Within ML-HSE, BaTlCo2O5 (space group Pmma) is found to have an estimated direct band gap of 1.6 eV.
Within ML-HSE, C8H14Cl2N2 (space group Cmce) is found to have an estimated direct band gap of 4.4 eV.
HgLiSc2O4 (space group Cmcm) was studied in ML-HSE, where its estimated direct band gap equals 1.8 eV.
CaSc2O4 (calcium scandium oxide) (space group Fd-3m) was studied in ML-r²SCAN, where its estimated direct band gap equals 4.5 eV.
CdBi2PdO5 (space group P4/mbm) was studied in ML-r2SCAN+rVV10, where its estimated direct band gap equals 1.1 eV.
Within ML-HSE, SrZn4O5 (space group Cmc2_1) is found to have an estimated direct band gap of 2.8 eV.
Sb(N3)Cl4 (space group P2_1/c) was studied in ML-HSE, where its estimated direct band gap equals 3.7 eV.
Na3NpPu2Se6 (space group C2/m) was studied in ML-r²SCAN, where its estimated direct band gap equals 0.6 eV.
Within ML-HSE, KMgGe3P3 (space group Pmm2) is found to have an estimated direct band gap of 1.6 eV.
Within ML-HSE, C22H22N6O4 (space group P-1) is found to have an estimated direct band gap of 3.2 eV.
Ca2ZrZn2N4 (space group P-1) was studied in ML-HSE, where its estimated direct band gap equals 2.3 eV.
Within ML-HSE, RbZnScCl6 (space group P312) is found to have an estimated direct band gap of 5.5 eV.